Output of a DFT surrogate for possibly hypothetical materials (not simulated directly)

Calculations on amorphous 41.8Al2O3·48.2SiO2·9.9MgO with ML-r2SCAN (remark: a learned potential made the glass) yield an estimated gap with tail states of 4.33 eV.
Calculations on amorphous 83SiO2·17MgO with ML-r2SCAN (remark: a learned potential made the glass) yield an estimated gap with tail states of 4.62 eV.
Calculations on amorphous 39.9Al2O3·46.2SiO2·7MgO·7SrO with ML-HSE06 (remark: a learned potential made the glass) yield an estimated gap with tail states of 5.43 eV.
With ML-r2SCAN+D3, we obtain for amorphous Ga15S85 (remark: a learned potential made the glass) an estimated gap without tail states of 1.74 eV.
Calculations on amorphous Si74Ta20Sc6 oxide with ML-HSE06 (remark: a learned potential made the glass) yield an estimated gap with tail states of 5.29 eV.
Calculations on amorphous Si14As33Te15Se38 with ML-r2SCAN+D3 (remark: a learned potential made the glass) yield an estimated gap without tail states of 1.60 eV.
Calculations on amorphous Ge50Al50 oxide with ML-HSE06 (remark: a learned potential made the glass) yield an estimated gap with tail states of 4.76 eV.
With ML-r2SCAN, we obtain for amorphous 89.5SiO2·10.5Sc2O3 (remark: a learned potential made the glass) an estimated gap with tail states of 4.50 eV.
Calculations on amorphous Al92Sc8 oxynitride with 6% N with ML-r2SCAN (remark: a learned potential made the glass) yield an estimated gap with tail states of 3.67 eV.
With ML-r2SCAN+D3, we obtain for amorphous Ga22Si9Sb16S53 (remark: a learned potential made the glass) an estimated gap without tail states of 1.85 eV.
Calculations on amorphous Si0.71Sc0.16Ta0.13O1.729N0.171 with ML-HSE06 (remark: a learned potential made the glass) yield an estimated gap with tail states of 4.56 eV.
Calculations on amorphous Si24As31Se45 with ML-r2SCAN+D3 (remark: a learned potential made the glass) yield an estimated gap without tail states of 1.93 eV.
With ML-r2SCAN, we obtain for amorphous 83.5SiO2·13.4TiO2·3.1Al2O3 (remark: a learned potential made the glass) an estimated gap with tail states of 3.57 eV.
With ML-HSE06, we obtain for amorphous Si0.93Al0.07O1.045N0.614 (remark: a learned potential made the glass) an estimated gap with tail states of 4.70 eV.
With ML-HSE06, we obtain for amorphous Si17Te13Se70 (remark: a learned potential made the glass) an estimated gap without tail states of 2.17 eV.
With ML-HSE06, we obtain for amorphous Si0.52La0.27Sr0.21O1.183N0.315 (remark: a learned potential made the glass) an estimated gap with tail states of 4.34 eV.
With ML-r2SCAN, we obtain for amorphous Si52Ta25La13Al10 oxide (remark: a learned potential made the glass) an estimated gap with tail states of 4.02 eV.
Calculations on amorphous Al49Si18Ta18La15 oxide with ML-HSE06 (remark: a learned potential made the glass) yield an estimated gap with tail states of 5.31 eV.
Calculations on amorphous Ge13Si18Se69 with ML-HSE06 (remark: a learned potential made the glass) yield an estimated gap without tail states of 2.58 eV.
Calculations on amorphous Si90Sc10 oxynitride with 32% N with ML-r2SCAN (remark: a learned potential made the glass) yield an estimated gap with tail states of 3.24 eV.
With ML-r2SCAN, we obtain for amorphous Se46Al46Ti8 oxide (remark: a learned potential made the glass) an estimated gap with tail states of 3.08 eV.
With ML-HSE06, we obtain for amorphous Si54Y43Al3 oxide (remark: a learned potential made the glass) an estimated gap with tail states of 5.74 eV.
With ML-r2SCAN, we obtain for amorphous 63.9SiO2·24.5Al2O3·11.6La2O3 (remark: a learned potential made the glass) an estimated gap with tail states of 4.32 eV.
Calculations on amorphous 90Ga2O3·10La2O3 with ML-r2SCAN (remark: a learned potential made the glass) yield an estimated gap with tail states of 3.29 eV.